- Na0.9Li2.1PO4: ML-estimated static dielectric constant ~ 6.7
- In2Os: ML-estimated band gap ~ 0.14 eV
- Ce15Zn8N25: ML-estimated band gap ~ 1.64 eV
- KEu(RuAs)4: ML-estimated shear modulus ~ 31.7 gigapascals